DyCoSi(100) surface (Pnma) | ML-r2SCAN | work function 2.60 eV